P in the Mo matrix (T = 450 K) | ML-r²SCAN | GB segregation free energy -1.84 eV
crystalline Hf3AlN4 on amorphous Al2O3 | ML-r²SCAN (remark: a learned potential made the glass; this method failed a lab check) | effective work function of the metal on the dielectric 4.51 eV
Ba$_{3}$Ag$_{8}$TiNb$_{3}$O$_{13}$ (P4/n, tetragonal) | ML-r²SCAN+rVV10 | ΔE$_{f}$ -2.16 eV/atom
Li$_{4}$B$_{3}$C$_{5}$(11$\bar{2}$0) slab (P$\bar{6}$m2, hexagonal) | ML-r²SCAN | vacuum work function 3.36 eV
AuBe on amorphous Al2O3 | ML-r²SCAN (remark: a learned potential made the glass; this method failed a lab check) | effective work function of the metal on the dielectric 4.06 eV
amorphous Al$_{4}$Sb$_{5}$Te$_{17}$Se$_{74}$ (at.%) | ML-r²SCAN+D3 (remark: a learned potential made the glass) | formation energy per atom (ΔE$_{f}$) 0.01 eV/atom
amorphous Si61N39 oxide | ML-r²SCAN (remark: a learned potential made the glass) | zero-frequency dielectric constant 4.89
Y3Sc2Ga3O12 (Ia-3d) | ML-r²SCAN (remark: without LO-TO splitting) | highest phonon wavenumber at q = 0 (without LO–TO splitting) 742 1/cm
a-HfO$_{1.71}$N$_{0.19}$/InGaAs$_{2}$ interface | ML-r²SCAN with hybrid band edges (remark: a learned potential made the glass; this method failed a lab check) | electron barrier height 2.64 eV
ordered AlAs$_{0.25}$P$_{0.75}$ (P$\bar{4}$3m, cubic), temperature: 300 | ML-r²SCAN | average lattice thermal conductivity κ$_{L}$ at 300 K without isotope scattering (Boltzmann transport equation, r2SCAN) 60 W/(m·K)
ZnSb$_{2}$S$_{4}$ (Pm, monoclinic) | ML-HSE | predicted band gap E$_{g}$ 1.87 eV
Ac$_{3}$Hf$_{3}$GaB$_{2}$O$_{15}$ (P$\bar{1}$, triclinic), Li$_{i}$ center | ML-r²SCAN with HSE06 band edges (remark: further charges may be stable) | (+1/0) CTL above the VBM 5.23 eV